# Machine-learning estimates for known or invented materials

amorphous SiO2/HfO2 interface with 3.6×10¹⁴ cations per cm² (50% Ra, 50% Nb) added as an oxide layer
functional: ML-DFT (r2SCAN)
remark: a learned potential made the glass; this method failed a lab check; the HfO2 is largely crystalline
ΔVT: -0.769 V